Neural-network predictions for real and hypothetical materials (not calculations):

ML-HSE06 predicts that tetragonal Tl3Sr2Br5Cl2 (space group I4/mmm) has a predicted minimum direct band gap of 4.5 eV.
ML-r2SCAN+rVV10 gives orthorhombic PdCo2Sb2 (space group Pbam) a bandgap calculated with spin–orbit coupling (SOC) of 0.0 eV.
ML-r2SCAN predicts that monoclinic BaSrNi6O2 (space group C2/m) has an imaginary dielectric function ε_2 (interband only) at 1.5 eV of 15.
ML-r2SCAN+rVV10 shifted to the HSE06 gap gives Ba6N3I2Cl (space group P-3m1) a long-wavelength birefringence of 0.010.